Predictions of a model fitted to DFT for known or invented materials.

With ML-r2SCAN, we obtain for amorphous Cu87Lu13 (remark: a learned potential made the glass) a formation energy per atom (E_form) of -0.08 eV per atom.
Calculations on diffusion of interstitial lanthanum in TiAlLaBaO₆ (P4mm) (ion charge: 3, path: the easiest) with ML-HSE06 on a learned potential's paths yield a migration barrier E_m of 0.65 eV.
With ML-HSE06, we obtain for Ge3W4S11 (P-3) a predicted band gap E_g of 1.22 eV.
Calculations on LaSc5Ru4 (P4/mmm) with ML-PBEsol yield a K_0 of 96 GPa.
Calculations on Sn₂SOF₄ (P1̄) with ML-r2SCAN yield a hole effective mass m_h* of 2.14 m_0.
Calculations on RbBiO3 (R-3) with ML-r2SCAN yield an electronic contribution to the dielectric constant from r2SCAN of 3.72.
Calculations on a vacant gallium site (VGa) in AlGaZn₃S₆ (R3) (in the growth that favours it most) with ML-r2SCAN with HSE06 band edges (remark: further charges may be stable) yield a defect formation energy at mid-gap of 2.15 eV.
Calculations on a-AlZrMgOxNy (Al:Zr:Mg = 54:38:8, O:N = 50:50) with ML-r2SCAN+rVV10 (remark: a learned potential made the glass) yield a formation energy per atom (E_form) of -2.35 eV per atom.
Calculations on Sc5RuAu4 (P4/mmm) with ML-r2SCAN yield a K_0 of 121 GPa.
With ML-r2SCAN, we obtain for SnAlNb₆ (Pm3̄) a ħω_p of 3.81 eV.
Calculations on diffusion of interstitial copper in Cu₂Li₄Te₃ (P3̄m1) (ion charge: 1, path: the easiest) with ML-r2SCAN+rVV10 on a learned potential's paths yield a migration barrier E_m of 0.16 eV.
With ML-r2SCAN+rVV10, we obtain for monolayer HfSe2 on Ti(0001) a work per unit area to rigidly separate the interface of 2.32 J/m^2.
With ML-r2SCAN+rVV10 with HSE06 band edges, we obtain for antisite gallium on the indium sublattice (GaIn) in GaIn₂BiSe₆ (P2/c) (remark: further charges may be stable) a (-/0) acceptor level above the valence band of 1.88 eV.
Calculations on a (114)-oriented surface of ordered Hg₀.₂₅Mg₀.₇₅Te (P4̄m2) (from the bulk band edges) with ML-r2SCAN+rVV10 yield an IP of 5.75 eV.
With ML-r2SCAN, we obtain for a (101̄0)-oriented surface of YHSe (P321) an IP of 5.64 eV.
With ML-r2SCAN+rVV10, we obtain for Sc₂ZrRb₂B₂S₁₀ (C2/m) (remark: without LO-TO splitting) a top zone-centre optical mode of 898 cm-1.
With ML-r2SCAN, we obtain for ScPt₃ on CdSe (0001) an interface energy of 0.64 J/m^2.
Calculations on NaGeB3 (R-3m) with ML-r2SCAN yield an electronic contribution to the dielectric constant from r2SCAN of 6.89.
Calculations on amorphous Ni85Hf15 oxide with ML-r2SCAN (remark: a learned potential made the glass) yield a static dielectric constant ε_0 of 13.9.
With ML-r2SCAN, we obtain for HgScC₂O₆ (P1̄) a G of 28.2 GPa.
With ML-r2SCAN, we obtain for W₂Ag₅In₂Ti₃La₂ (Pm) a ħω_p of 2.23 eV.
Calculations on Na₆Ag₂Sb₃Au (Cmcm) with ML-r2SCAN and r2SCAN+rVV10 yield a static relative permittivity of 17.4.
With ML-HSE06, we obtain for La₂GeBr₂ (P3̄m1) an electronic contribution to the dielectric constant of 9.5.
Calculations on the face-centered cubic Al (100)/monoclinic Ga₄GeO₈ (201̄) contact with ML-r2SCAN+rVV10 with HSE06 band edges (remark: this method failed a lab check) yield an E_c − E_F at the interface of -0.03 eV.